{"formula": "PbZrO3/Ba0.5Sr0.5ZrO3 heterojunction, pseudomorphic on Ba0.5Sr0.5Hf0.75Ti0.25O3(001)", "xc": "an ML model of a dielectric-dependent hybrid with spin–orbit coupling", "remark": "this method failed a lab check", "conduction band offset (Ba0.5Sr0.5ZrO3 relative to PbZrO3) [eV]": 0.99}
{"formula": "β-Al1.5In0.5O3/β-Al1.25In0.5Ga0.25O3 heterojunction, pseudomorphic on β-Al0.25Ga1.75O3(−201)", "xc": "an ML model of a dielectric-dependent hybrid with spin–orbit coupling", "remark": "this method failed a lab check", "conduction band offset (β-Al1.25In0.5Ga0.25O3 relative to β-Al1.5In0.5O3) [eV]": -0.38}
{"formula": "Sr0.5Pb0.5SnO3/SrHf0.75Sn0.25O3 heterojunction, pseudomorphic on PrScO3(001)", "xc": "an ML model of a dielectric-dependent hybrid with spin–orbit coupling", "remark": "this method failed a lab check", "conduction band offset (SrHf0.75Sn0.25O3 relative to Sr0.5Pb0.5SnO3) [eV]": 2.33}
{"formula": "β-AlGaO3/β-Al0.25In0.25Ga1.5O3 on β-Ga2O3(001)", "xc": "an ML model of a dielectric-dependent hybrid with spin–orbit coupling", "remark": "this method failed a lab check", "conduction band offset (β-Al0.25In0.25Ga1.5O3 relative to β-AlGaO3) [eV]": -0.89}
{"formula": "β-Al0.25Ga1.75O3/β-Ga2O3 on β-AlGaO3(010)", "xc": "an ML model of a dielectric-dependent hybrid with spin–orbit coupling", "remark": "this method failed a lab check", "conduction band offset (β-Ga2O3 relative to β-Al0.25Ga1.75O3) [eV]": -0.27}
{"formula": "β-Al0.75In0.5Ga0.75O3/β-Al1.25Ga0.75O3 on β-Al0.5Ga1.5O3(001)", "xc": "an ML model of a dielectric-dependent hybrid with spin–orbit coupling", "remark": "this method failed a lab check", "conduction band offset (β-Al1.25Ga0.75O3 relative to β-Al0.75In0.5Ga0.75O3) [eV]": 1.13}
{"formula": "KTa0.5Sb0.5O3/LaScO3 on LaAl0.25Sc0.75O3(001)", "xc": "an ML model of a dielectric-dependent hybrid with spin–orbit coupling", "remark": "this method failed a lab check", "conduction band offset (LaScO3 relative to KTa0.5Sb0.5O3) [eV]": 1.71}
{"formula": "SrGeO3/Sr0.5Ca0.5SnO3 heterojunction, pseudomorphic on SrTiO3(001)", "xc": "an ML model of a dielectric-dependent hybrid with spin–orbit coupling", "remark": "this method failed a lab check", "conduction band offset (Sr0.5Ca0.5SnO3 relative to SrGeO3) [eV]": 2.06}